Machine-learning estimates, not calculations

Task: estimate the ML-estimated r2SCAN+rVV10 result for a film of W5Si3 (110) on RbBr (110) (remark: this method failed a lab check: work of separation).
Answer: work of separation (WoS) 0.59 J/m^2

Task: estimate the ML-estimated r2SCAN+rVV10 result for a film of CuMnAs (100) on NiSi2 (111).
Answer: work of separation (WoS) 2.43 J/m^2

Task: estimate the ML-estimated r2SCAN+rVV10 result for a film of TaO2 (100) on BaMg2P2 (0001) (remark: this method failed a lab check: work of separation).
Answer: work of separation (WoS) 0.81 J/m^2

Task: estimate the ML-estimated r2SCAN+rVV10 result for a Ce (001)/MoN (10−10) (δ-MoN structure) stack (remark: this method has passed no lab check, and failed one on pairs that react).
Answer: interfacial cleavage energy 3.17 J/m^2

Task: estimate the ML-estimated r2SCAN+rVV10 result for a film of Cr (110) on AgGaSe2 (103) (remark: this method failed a lab check: work of separation).
Answer: work of separation (WoS) 2.38 J/m^2

Q: What does ML-estimated r2SCAN+rVV10 give for a film of rhombohedral Al2O3 (01-12) on CdSiAs2 (101)?
A: The work of separation (WoS) is 0.37 J/m^2.

Q: What does ML-estimated r2SCAN+rVV10 give for a film of ZrB12 (100) on InN (10-10) (remark: this method failed a lab check: work of separation)?
A: The work of separation (WoS) is 2.33 J/m^2.

Q: What does ML-estimated r2SCAN+rVV10 give for Fm-3m Co2MnSi(111) on R-3m KErS2(0001) (remark: this method failed a lab check: work of separation)?
A: The work of separation (WoS) is 0.49 J/m^2.

Q: What does ML-estimated r2SCAN+rVV10 give for a Cd (0001)/MgSiN2 (100) (β-NaFeO2 structure) stack (remark: this method failed its lab check)?
A: The interfacial cleavage energy is 1.03 J/m^2.

Q: What does ML-estimated r2SCAN+rVV10 give for Re(0001) on Pt-ended PtCoO2(0001) (delafossite structure) (remark: this method has passed no lab check, and failed one on pairs that react)?
A: The interfacial cleavage energy is 6.42 J/m^2.

Task: estimate the ML-estimated r2SCAN+rVV10 result for a film of ScSb (100) on HfW2 (100).
Answer: work of separation (WoS) 2.6 J/m^2

Task: estimate the ML-estimated r2SCAN+rVV10 result for a film of HfW2 (100) on MgO (100) (remark: this method failed a lab check: work of separation).
Answer: work of separation (WoS) 1.22 J/m^2

Task: estimate the ML-estimated r2SCAN+rVV10 result for P6/mmm YGa2(0001) on Cmcm Y3Ge4(001).
Answer: work of separation (WoS) 2.14 J/m^2

Q: What does ML-estimated r2SCAN+rVV10 give for a film of V6C5 (0001) on TmTl (111)?
A: The work of separation (WoS) is 3.29 J/m^2.

Q: What does ML-estimated r2SCAN+rVV10 give for P63/mcm Zr5Si3(10-10) on Pm-3m ScAl3(100)?
A: The work of separation (WoS) is 3.15 J/m^2.

Task: estimate the ML-estimated r2SCAN+rVV10 result for a film of MgGeAs2 (100) on CuSbS2 (001).
Answer: work of separation (WoS) 0.82 J/m^2